FeV6 (space group R-3, rhombohedral) by ML-r2SCAN meta-GGA -> plasma frequency along the direction where it is highest 5.17 eV
Li6Mg3Tl (space group P2_1/m, monoclinic) by ML-r2SCAN meta-GGA -> plasma frequency along the direction where it is highest 5.35 eV
InNi6Y3Zn2 (space group R-3m, rhombohedral) by ML-r2SCAN meta-GGA -> plasma frequency along the direction where it is highest 4.05 eV
AgGa5Y6 (space group Cmmm, orthorhombic) by ML-r2SCAN meta-GGA -> plasma frequency along the direction where it is highest 2.86 eV
TaNb3Zn3Tc2 (space group P2/c) by ML-r2SCAN meta-GGA -> plasma frequency along the direction where it is highest 3.53 eV
As7Ba8Ce2O (space group P3m1, trigonal) by ML-r2SCAN+rVV10 -> plasma frequency along the direction where it is highest 0.32 eV
Au8Mg2Pt (space group C2/m, monoclinic) by ML-r2SCAN meta-GGA -> plasma frequency along the direction where it is highest 6.58 eV
Al3Si4Ag8H (space group I4) by ML-r2SCAN meta-GGA -> plasma frequency along the direction where it is highest 5.01 eV
Y3RuGa3Si2 (space group P-62m) by ML-r2SCAN meta-GGA -> plasma frequency along the direction where it is highest 2.60 eV
Rh5Sc30Sn6Zn3 (space group R-3m, rhombohedral) by ML-r2SCAN meta-GGA -> plasma frequency along the direction where it is highest 1.46 eV
GeNi5Pt6 (space group Immm, orthorhombic) by ML-r2SCAN meta-GGA -> plasma frequency along the direction where it is highest 4.87 eV
CoNbP4V2 (space group Pm, monoclinic) by ML-r2SCAN meta-GGA -> plasma frequency along the direction where it is highest 2.13 eV
Ca5Mn2Pt (space group I4/mcm, tetragonal) by ML-r2SCAN meta-GGA -> plasma frequency along the direction where it is highest 2.09 eV
Ga4Ru5Zr (space group P4/mmm, tetragonal) by ML-r2SCAN meta-GGA -> plasma frequency along the direction where it is highest 5.93 eV
Ag9NiPd2 (space group P4/mmm, tetragonal) by ML-r2SCAN meta-GGA -> plasma frequency along the direction where it is highest 6.47 eV
CrNb5Se4 (space group P4/mmm, tetragonal) by ML-r2SCAN meta-GGA -> plasma frequency along the direction where it is highest 4.33 eV
Mg6Zr6NiBi4Rh (space group P63mc) by ML-r2SCAN meta-GGA -> plasma frequency along the direction where it is highest 2.23 eV
Y3Zr4Sc9Zn12 (space group P-62m) by ML-r2SCAN+rVV10 -> plasma frequency along the direction where it is highest 2.38 eV
GaNb (space group P4/mmm, tetragonal) by ML-r2SCAN meta-GGA -> plasma frequency along the direction where it is highest 6.65 eV
BaGaGePt2 (space group C2/m, monoclinic) by ML-r2SCAN meta-GGA -> plasma frequency along the direction where it is highest 4.70 eV
ScVCuGe2 (space group I-4m2) by ML-r2SCAN meta-GGA -> plasma frequency along the direction where it is highest 2.41 eV
GaNiSr4 (space group C2/c, monoclinic) by ML-r2SCAN meta-GGA -> plasma frequency along the direction where it is highest 2.26 eV
TiW (space group Pmma, orthorhombic) by ML-r2SCAN meta-GGA -> plasma frequency along the direction where it is highest 5.46 eV
Co2La3Si4 (space group C2/m, monoclinic) by ML-r2SCAN meta-GGA -> plasma frequency along the direction where it is highest 2.36 eV
GeLa5Mg4 (space group P4/mmm, tetragonal) by ML-r2SCAN meta-GGA -> plasma frequency along the direction where it is highest 2.65 eV
GaIrMg4 (space group P4/mmm, tetragonal) by ML-r2SCAN+rVV10 -> plasma frequency along the direction where it is highest 5.77 eV
AsMgY2 (space group Amm2, orthorhombic) by ML-r2SCAN meta-GGA -> plasma frequency along the direction where it is highest 3.34 eV
Ga4Ge2In3 (space group P-62m, hexagonal) by ML-r2SCAN meta-GGA -> plasma frequency along the direction where it is highest 6.72 eV
AgIrLa2Zn (space group P2_1/m, monoclinic) by ML-r2SCAN meta-GGA -> plasma frequency along the direction where it is highest 3.18 eV
Nb6Mo5Ir (space group Immm) by ML-r2SCAN meta-GGA -> plasma frequency along the direction where it is highest 5.97 eV
B6Mn2ScTi2 (space group Cmmm, orthorhombic) by ML-r2SCAN meta-GGA -> plasma frequency along the direction where it is highest 3.18 eV
Ca2Cu9Na6Se15Sr3 (space group P2/m, monoclinic) by ML-r2SCAN+rVV10 -> plasma frequency along the direction where it is highest 2.65 eV